According to ML-r2SCAN meta-GGA, Sb14S5 in Pnma, No. 62 (remark: without LO-TO splitting) has a top zone-centre optical mode of 277 cm⁻¹.
According to ML-r²SCAN+D3, amorphous Ga12Ge3Te71S14 (remark: a learned potential made the glass) has an estimated energy gap excluding band tails of 0.96 eV.
According to ML-r2SCAN meta-GGA, CoFeTi2Si in Imm2, No. 44 has a G-modulus of 89 GPa.
At the ML-r²SCAN with HSE06's shift level, amorphous Zr65Hf35 oxynitride with 40% N (remark: a learned potential made the glass; this method failed a lab check) shows an estimated Tauc-plot optical bandgap of 3.21 eV.
According to ML-r²SCAN+U, ordered Ba0.4Sr0.6CoRhO6 in P1, No. 1 has an E_f of -1.34 eV per atom.
According to ML-r2SCAN meta-GGA, Ga8Cu7LiO16 in P1, No. 1 (remark: without LO-TO splitting) has a top zone-centre optical mode of 747 cm⁻¹.
At the ML-r²SCAN+D3 level, amorphous Sb32Ga13S45Se10 (remark: a learned potential made the glass) shows a formation energy E_f of -0.32 eV per atom.
According to ML-r²SCAN with hybrid band edges, the a-Al0.9Be0.1O1.45/GaN heterojunction (remark: a learned potential made the glass; this method failed a lab check) has a conduction-band offset ΔEc (insulator relative to the semiconductor) of 2.63 eV.
At the ML-r²SCAN, from the Fermi surface level, Cr3CN2 in P-6m2, No. 187 shows a mean plasma frequency of 3.48 eV.
At the ML-r2SCAN meta-GGA level, amorphous 93.6SiO2–6.4Y2O3 (mol%) (remark: a learned potential made the glass) shows an estimated bandgap energy with band tails included of 4.96 eV.
At the ML-r2SCAN meta-GGA level, the (100) surface of Sr3Tc2O7 in C2/c shows an ionization potential (IP) of 2.42 eV.
At the ML-r²SCAN+rVV10 level, IrCo16Ga4Gd2Ce3 in I4mm, No. 107 shows an E_f of -0.23 eV per atom.